Estimates, from a fitted model

Columns: ML-estimated polycrystalline bulk modulus [GPa]; ML-estimated thermal conductivity λ [W/(m K)]; ML-estimated formation energy [eV atom⁻¹]; ML-estimated modulus of elasticity [GPa]
LiZnF3 79 3.65 -2.86 97
Sb2Mn2Nb 68 7.4 -0.27 111
Mn5GeO8 152 3.88 -2.06 137
Cu0.1As0.9 41.5 3.89 0.01 62
Sr8Fe8C23 95 7.0 -0.02 127
Mg0.12Mn3Zn1.88O8 169 4.43 -1.92 168
HoInH6 44.2 2.57 -0.15 68
Sn2Ge 54 8.1 0.01 68
Zr2.48Ni2Sn0.52 [P42/mnm] 134 11.6 -0.59 147
Sr(TeO3)2 92 2.17 -1.76 102
Ti2BO 217 31.8 -1.88 334
NaBiSeBr2 24.5 0.53 -0.98 28.0
Gd4In2Se9 63 0.89 -1.59 69
Sr0.13Ca0.87RuO3 186 3.31 -2.09 182
Cd2N6 38.6 2.96 0.53 41.9
Ho2ZnSe4 62 1.99 -1.74 66
SmGa 63 9.3 -0.70 99
Nb0.16Fe0.84 165 17.3 -0.06 223
Ce3Hg2 42.3 5.1 -0.41 48.9
Nb3B 222 30.1 -0.38 299
NbAsO4 [P21/m] 58 2.02 -2.20 91
Zn0.4Cd0.6Sb 48.6 1.67 -0.07 62
Ba0.83La0.17FeO2.833 134 2.80 -2.46 170
Fe0.69PrIr0.31AsO [P4/nmm] 101 2.29 -1.93 129
CrNiSbRu 161 10.6 -0.19 157
CrMo 208 104 0.01 300
Sr(BrO3)2 31.9 1.63 -0.82 41.7
S2C3 7.4 8.5 0.35 10.8
La2Ge1.8Si0.2Se7 41.8 0.79 -1.26 49.6
Ca3In4O9 137 4.62 -2.42 149
Rb3NiF5 36.9 1.83 -2.74 47.4
Al2BaDy2O7 [I4/mmm] 167 3.40 -3.65 246